Calculated results with some random noise added

formula & symmetry & system & theory & remark & result \\
\hline
monoclinic ordered Hf0.5Zr0.5O2 & Pc & Al–Sc complex (AlHf–ScHf), an ordered alloy & approximate HSE06 & the host may rearrange around Al_Hf–Sc_Hf(+1); the host may rearrange around Al_Hf–Sc_Hf(0) & transition level above valence band (+1/0) 0.81 eV \\
wurtzite BeO & P63mc & B on Be's site next to F on O's site & approximate HSE06 & B_Be–F_O can rearrange into a lower defect & transition level above valence band (+1/0) 6.25 eV \\
hexagonal La2O3 & - & La-site Sr (SrLa) & approximate HSE06 & the host may rearrange around Sr_La(+1) & transition level above valence band (+1/0) 0.65 eV \\
Ge & - & C–C complex (CGe–CGe) & approximate HSE06 & - & transition level above valence band (-2/-3) 0.66 eV \\
cubic Y2O3 & Ia-3 & Zr–H complex (Zr_Y–H_i) & approximate HSE06 & - & binding energy (positive if they attract) (between neutral defects) 3.52 eV \\
bixbyite In2O3 & - & Mo–Sn complex (MoIn–SnIn) & approximate HSE06 & - & transition level above valence band (+4/+3) 1.45 eV \\
ferroelectric orthorhombic HfO2 & - & F–H complex (F_O–H_i) & approximate HSE06 & - & binding energy (positive if they attract) (F_O(+1) + H_i(-1) → F_O–H_i(0)) 0.72 eV \\
wurtzite AlN & P63mc & Si on Al's site next to a vacancy of Al & approximate HSE06 & - & transition level above valence band (+2/+1) 0.15 eV \\
m-ZrO2 & - & Nb–Sr complex (NbZr–SrZr) & approximate HSE06 & - & transition level below conduction band (-1/-2) 0.88 eV \\
Si2N2O & Cmc21 & vacancy of N next to a vacancy of Si & approximate HSE06 & v_N–v_Si can rearrange into a lower defect; v_N(+3) can rearrange into a lower defect; v_N can rearrange into a lower defect; a lower state of v_Si(+1) may be missing; v_Si can rearrange into a lower defect & binding energy (positive if they attract) (Fermi level at the valence band's top) 0.76 eV \\
α-Al2O3 & R-3c & La–Ti complex (LaAl–TiAl) & approximate HSE06 & - & binding energy (positive if they attract) (Fermi level at the valence band's top) -0.34 eV \\
beta-Ga2O3 & C2/m & S–Ga complex (S_O–Ga_i) & approximate HSE06 & at or just beyond a band edge in HSE06 & transition level above valence band (+1/-1) 4.55 eV \\
α-quartz SiO2 & P3221 & Al on Si's site next to S on O's site & approximate HSE06 & Al_Si–S_O(+3) may not be converged & transition level above valence band (+3/+2) 0.42 eV \\
rutile GeO2 & P42/mnm & Pt interstitial migration, doubly positive & approximate r2SCAN & - & migration barrier (along [0 0 1]) 1.36 eV \\
CdTe & - & cadmium divacancy (VCd–VCd) & approximate HSE06 & v_Cd–v_Cd(0) can rearrange into a lower defect; the host may rearrange around v_Cd–v_Cd(0); v_Cd–v_Cd can rearrange into a lower defect & binding energy (positive if they attract) (between neutral defects) 0.82 eV \\
4H-SiC & - & B–F complex (BC–FC) & approximate HSE06 & - & transition level above valence band (+2/0) 1.31 eV \\
AlAs & - & B interstitial migration, singly negative & approximate r2SCAN & - & migration barrier (in all three dimensions) 0.57 eV \\
zinc-blende BAs & F-43m & N interstitial migration, singly negative & approximate r2SCAN & - & migration barrier (in all three dimensions) 0.98 eV \\
InGaZnO4 & P2/m & N on O's site next to Zn on Ga's site, an ordered alloy & approximate HSE06 & the host may rearrange around N_O–Zn_Ga(+4); N_O–Zn_Ga(+4) may not be converged; N_O–Zn_Ga(+3) may not be converged & transition level above valence band (+4/+3) 0.44 eV \\
GaAs & - & diffusion of As-site N via As vacancies, singly negative & approximate r2SCAN & The lowest form's or the saddle's largest moves, in the smaller cell and then in HSE06, add up to over 0.8 Å, so HSE06's value is less sure & migration barrier (in all three dimensions) 2.62 eV \\
ZnO & - & Sn–vacancy complex (SnZn–VZn) & approximate HSE06 & - & binding energy (positive if they attract) (Fermi level at the conduction band's bottom) 2.05 eV \\
GaN & - & Si interstitial migration, doubly positive & approximate r2SCAN & In r2SCAN a form with the displaced host atom further from the guest, or the host further rearranged, lies up to 0.3 eV below the lowest compact form & migration barrier (within the (0 0 1) plane) 1.63 eV \\
2H-WSe2 & P63/mmc & selenium–tungsten divacancy (VSe–VW) & approximate HSE06 & a lower state of v_Se–v_W(-1) may be missing & transition level above valence band (0/-1) 0.22 eV \\
cassiterite (SnO2) & - & Al–Sb complex (AlSn–SbSn) & approximate HSE06 & - & transition level above valence band (+1/0) 0.71 eV \\